formula	space group	system	method	remark	result
amorphous Hf81La19 oxynitride with 29% N	-	-	ML-r2SCAN+rVV10	a learned potential made the glass	modulus of elasticity in tension 136 GPa
Ba3PuO6	P21/c	-	ML-r2SCAN+U	without LO-TO splitting	highest phonon wavenumber at q = 0 (without LO–TO splitting) 656 1/cm
In₂Pd₂Y	P4/nmm, no. 129	-	ML-r2SCAN	-	unscreened plasma frequency 4.8 eV
amorphous indium tin zinc oxide (In₀.₅₉Sn₀.₂₃Zn₀.₁₈O₁.₅₂₅)	-	-	ML-r2SCAN+rVV10	a learned potential made the glass	formation energy per atom -1.7 eV per atom
LaPd₅/GaP(100) Schottky junction	-	-	ML-r2SCAN with HSE06 band edges	this method failed a lab check	φ_Bn 1.3 eV
ordered Sr₀.₅Ba₀.₅F₂	Cmc2₁, no. 36	F-site Cu	ML-r2SCAN with HSE06 band edges	further charges may be stable	donor level (0/+) above E_v 4.9 eV
Sr3Ga3Ge2TaO14	P321	Ge vacancy	ML-DD-RSH-CAM	further charges may be stable	acceptor level (−/0) above E_v 3.9 eV
HfTe₃(001) on a LaCuO₂(01-12) substrate	-	-	ML-r2SCAN+rVV10	this method failed a lab check	interface separation energy 0.4 J m⁻²